Estimates for ideal, clean interfaces

| crystal | functional | remark | work of separation [J/m²] |
|---|---|---|---|
| hexagonal BN(0001)/NiF2(110) junction | estimated r²SCAN+rVV10 | - | 0.33 |
| Sr3As4(110)/GaTe(20-1) junction | estimated r²SCAN+rVV10 | - | 0.35 |
| Fm-3m KCl(100) on Pnma Ca2Sn(100) | estimated r²SCAN+rVV10 | - | 0.38 |
| I4/mcm Zr2Ni(101) on I4/mmm Sr4P2O(001) | estimated r²SCAN+rVV10 | this method failed a lab check: work of separation | 1.44 |